Machine-learning estimates, not calculations

crystal; method; remark; W_sep [J/m2]
L10 MnPt(001)/tetragonal CuAlSe2(110) interface; ML-r2SCAN+rVV10; this method failed a lab check: work of separation; 1.66
P63/mmc Ta2GaC(0001) on Pm-3m Ca3SnO(110); ML-r2SCAN+rVV10; this method failed a lab check: work of separation; 1.5
tetragonal Hf2Si(101)/orthorhombic Ru2Si(001) interface; ML-r2SCAN+rVV10; -; 4.65
trirutile MgTa2O6(101)/wolframite InNbO4(010) interface; ML-r2SCAN+rVV10; -; 1.12
α-SrTa2O6(100)/trigonal Si3N4(10-10) interface; ML-r2SCAN+rVV10; -; 2.49
Fm-3m Au(111) on Pnma CoB(001); ML-r2SCAN+rVV10; -; 3.11
F-43m AlAs(111)B on P-3m1 CaMg2Sb2(0001); ML-r2SCAN+rVV10; -; 1.31
CsCl-type SmRh(110)/rhombohedral MoS2(0001) interface; ML-r2SCAN+rVV10; this method failed a lab check: work of separation; 1.31
P6422 TaSi2(0001) on Fm-3m K2Te(111); ML-r2SCAN+rVV10; this method failed a lab check: work of separation; 0.46
hexagonal YGa2(0001)/bcc Ta(110) interface; ML-r2SCAN+rVV10; -; 3.4
R-3c AlF3(01-12) on P212121 ZnO2H2(001); ML-r2SCAN+rVV10; -; 1.89
β-WP2(021)/cubic TaC(100) interface; ML-r2SCAN+rVV10; -; 1.48
Co(0001)–B-terminated aluminium diboride-structured HfB2(0001) interface; ML-r2SCAN+rVV10; this method has passed no lab check, and failed one on pairs that react; 5.09
cubic Pd3Sn(111)/fluorite-type NiSi2(111) interface; ML-r2SCAN+rVV10; -; 2.69
orthorhombic LaRh(010)/tetragonal HfH2(101) interface; ML-r2SCAN+rVV10; -; 1.52
MoSi2-type TaNi2(112)/tetragonal CoGa3(100) interface; ML-r2SCAN+rVV10; -; 3.94
δ-Ni2Si(001)/orthorhombic ScAlO3(100) interface; ML-r2SCAN+rVV10; this method failed a lab check: work of separation; 1.89
orthorhombic InPO4(011)/monoclinic YTaO4(001) interface; ML-r2SCAN+rVV10; -; 1.48
Pbcn FeAl3Si2(100) on Fm-3m TiN(100); ML-r2SCAN+rVV10; -; 1.3
rhombohedral Sr2NBr(0001)/tetragonal TeO2(110) interface; ML-r2SCAN+rVV10; -; 0.65
Pm-3m Pd3Sn(111) on I4/mmm VNi3(112); ML-r2SCAN+rVV10; -; 3.72
P63/mmc RhTe(10-10) on C2/m MgV2O6(001); ML-r2SCAN+rVV10; this method failed a lab check: work of separation; 0.3
P63/mmc CrSb(0001) on Fm-3m LiF(100); ML-r2SCAN+rVV10; this method failed a lab check: work of separation; 0.65
Im-3m Mo(110) on Pbcn FeAl3Si2(100); ML-r2SCAN+rVV10; -; 3.81
rhombohedral Sb(01-15)/fcc Au(111) interface; ML-r2SCAN+rVV10; -; 1.14
fcc Al(110)/SiO2(100) (P41212) interface; ML-r2SCAN+rVV10; this method failed a lab check: work of separation; 2.52
P63/mmc Be(0001) on P63/mmc InGaO3(0001); ML-r2SCAN+rVV10; this method failed a lab check: work of separation; 2.49
L10 NbIr(101)/tetragonal Cu2ZnGeSe4(001) interface; ML-r2SCAN+rVV10; this method failed a lab check: work of separation; 1.99
rhombohedral Ga2O3(0001)/trigonal SnSe2(0001) interface; ML-r2SCAN+rVV10; -; 0.35
Sn(100)–calcite-structured CaCO3(10−14) interface; ML-r2SCAN+rVV10; this method failed a lab check: a work of adhesion's change between two substrates; 0.35
hexagonal LaSeF(10-10)/tetragonal AgGaSe2(110) interface; ML-r2SCAN+rVV10; -; 0.47
I-42d CdSiAs2(110) on Fm-3m Na2Se(111); ML-r2SCAN+rVV10; -; 0.28